Estimated by a model fitted to DFT

ML-estimated r²SCAN+rVV10 run on P4/mmm FeNi(001) deposited on I4/m Hf5Te4(100) finished: work of separation W_sep = 1.6 J/m²
ML-estimated r²SCAN+rVV10 run on Cmcm Nb2B3(010) deposited on Im-3m V(110) finished: work of separation W_sep = 4.5 J/m²
ML-estimated r²SCAN+rVV10 run on Fm-3m PtSn2(110) deposited on P4_2/m PdS(110) (remark: this method failed a lab check: work of separation) finished: work of separation W_sep = 1.4 J/m²
ML-estimated r²SCAN+rVV10 run on P4/nmm ZrSiS(001) deposited on Pm-3n Mo3Si(111) finished: work of separation W_sep = 2 J/m²
ML-estimated r²SCAN+rVV10 run on P6_3/mmc Cr2AlC(0001) deposited on Pm-3m SmRh(111) finished: work of separation W_sep = 3.8 J/m²
ML-estimated r²SCAN+rVV10 run on Im-3m Na(100) on Im-3m Li(111) finished: work of separation W_sep = 0.6 J/m²
ML-estimated r²SCAN+rVV10 run on P6_3/mmc Ru(10-10) deposited on Pnma YCuS2(100) (remark: this method failed a lab check: work of separation) finished: work of separation W_sep = 1.9 J/m²
ML-estimated r²SCAN+rVV10 run on P6/mmm BaAg5(0001) deposited on Fm-3m ScSb(100) finished: work of separation W_sep = 1.3 J/m²
ML-estimated r²SCAN+rVV10 run on Pm-3m SrMg(110) deposited on R3m BaTiO3(11-20) (remark: this method failed a lab check: work of separation) finished: work of separation W_sep = 1.9 J/m²
ML-estimated r²SCAN+rVV10 run on Rh(111) on B-ended ZrB2(0001) (aluminium diboride structure) (remark: this method has passed no lab check, and failed one on pairs that react) finished: work of separation W_sep = 5.4 J/m²
ML-estimated r²SCAN+rVV10 run on Fddd TiSi2(111) deposited on Pnma GdScO3(001) (remark: this method failed a lab check: work of separation) finished: work of separation W_sep = 1.4 J/m²
ML-estimated r²SCAN+rVV10 run on Fm-3m Co(110) deposited on I4/mmm RbAgO(101) (remark: this method failed a lab check: work of separation) finished: work of separation W_sep = 1.3 J/m²
ML-estimated r²SCAN+rVV10 run on P6_3/mmc Nb2AlC(0001) deposited on I4/mcm TiSb2(101) finished: work of separation W_sep = 3.6 J/m²
ML-estimated r²SCAN+rVV10 run on P6/mmm LaCu2(10-10) deposited on Fd-3m SrPd2(110) finished: work of separation W_sep = 2.8 J/m²
ML-estimated r²SCAN+rVV10 run on I-42d ZnSnAs2(110) on Pnma SrZrO3(001) finished: work of separation W_sep = 1.1 J/m²
ML-estimated r²SCAN+rVV10 run on Pm-3m Ba3SnO(110) deposited on C2/m Pt3Si(10-1) finished: work of separation W_sep = 2.2 J/m²